Estimates from a network trained on simulations for real and hypothetical materials (not first-principles results):

Compound & Functional & Remark & Electron barrier [eV] \\
\hline
cubic Co2MnSi (111) on a monoclinic Y2Si2O7 (110) substrate & ML-r²SCAN+rVV10 with HSE06 band edges & this method failed a lab check & 2.0 \\
Pm-3m RuAl(110) on P63mc PbI2(0001) [4H polytype] & ML-r²SCAN+rVV10 with HSE06 band edges & this method failed a lab check & 0.0 \\
hexagonal Ti2AlC (0001) on a PbFCl-type BaHBr (001) substrate & ML-r²SCAN+rVV10 with HSE06 band edges & this method failed a lab check & 0.7 \\
Pm-3m NiAl(110) on R-3m SrCN2(01-12) & ML-r²SCAN+rVV10 with HSE06 band edges & this method failed a lab check & 1.8 \\
cubic FeNi3 (110) on a cubic SiC2N4 (110) substrate & ML-r²SCAN+rVV10 with HSE06 band edges & this method failed a lab check & 2.9 \\
bcc V (110) on an InSe (0001) [P-6m2] substrate & ML-r²SCAN+rVV10 with HSE06 band edges & this method failed a lab check & 0.6 \\
fcc Ag (100) on a hexagonal MoTe2 (0001) substrate & ML-r²SCAN+rVV10 with HSE06 band edges & this method failed a lab check & 0.3 \\
hexagonal Zr (0001) on a trigonal BaSb2O6 (10-12) substrate & ML-r²SCAN+rVV10 with HSE06 band edges & this method failed a lab check & 0.3 \\
rock-salt HoS (100) on a tetragonal AgTcO4 (001) substrate & ML-r²SCAN+rVV10 with HSE06 band edges & this method failed a lab check; 4f levels left out & 0.1 \\
fcc Al (100) on a rhombohedral LaAlO3 (01-12) substrate & ML-r²SCAN+rVV10 with HSE06 band edges & this method failed a lab check & 1.9 \\
P-3m1 PdTe2(0001) on Pnma GdAlO3(001) & ML-r²SCAN+rVV10 with HSE06 band edges & this method failed a lab check; 4f levels left out & 4.0 \\
bcc Na (100) on a monoclinic AlWO4 (20-1) substrate & ML-r²SCAN+rVV10 with HSE06 band edges & this method failed a lab check & 0.3 \\
fcc Pt (111) on a tetragonal AgYTe2 (001) substrate & ML-r²SCAN+rVV10 with HSE06 band edges & this method failed a lab check & 0.7 \\
fcc Pd (100) on a monoclinic LaTaO4 (100) substrate & ML-r²SCAN+rVV10 with HSE06 band edges & this method failed a lab check & 1.7 \\
fcc Pt (100) on a scheelite-type SrZnF4 (112) substrate & ML-r²SCAN+rVV10 with HSE06 band edges & this method failed a lab check & 3.2 \\
P42/mnm IrO2(100) on Pm-3m CsPbBr3(110), fit 2 & ML-r²SCAN+rVV10 with HSE06 band edges & this method failed a lab check & 1.0 \\
tetragonal TaP (001) on a rhombohedral RbSmSe2 (10-11) substrate & ML-r²SCAN+rVV10 with HSE06 band edges & this method failed a lab check; 4f levels left out & 0.5 \\
Pm-3m ThTe(110) on Fm-3m CaO(100) & ML-r²SCAN+rVV10 with HSE06 band edges & this method failed a lab check & 0.7 \\
fcc Al (100) on a monoclinic LuTaO4 (010) substrate & ML-r²SCAN+rVV10 with HSE06 band edges & this method failed a lab check & 0.5 \\
I-4 Zr3Te(100) on P-3m1 CaMg2As2(0001) & ML-r²SCAN+rVV10 with HSE06 band edges & this method failed a lab check & 0.6 \\
trigonal Co2AlSi2 (01-11) on a cubic AlP (110) substrate & ML-r²SCAN+rVV10 with HSE06 band edges & this method failed a lab check & 0.7 \\
cubic Ir (110) on a β-YSF (0001) substrate & ML-r²SCAN+rVV10 with HSE06 band edges & this method failed a lab check & 1.6 \\
P6/mmm ThNi2(10-10) on Fm-3m RbH(100) & ML-r²SCAN+rVV10 with HSE06 band edges & this method failed a lab check & 0.8 \\
body-centered tetragonal In (110) on a rhombohedral NaRhO2 (10-14) substrate & ML-r²SCAN+rVV10 with HSE06 band edges & this method failed a lab check & 1.8 \\